Surrogate-model predictions for known or invented materials.

Formula & Space group & Functional & Valence band DOS mass [m_e] \\
\hline
triclinic C$_8$H$_{10}$Cl$_2$N$_6$O$_3$ & No. 2 & ML-r²SCAN+rVV10 & 8.4 \\
Rb3SrUMn4Br6Cl10 & P-31c & ML-r²SCAN+U & 21.0 \\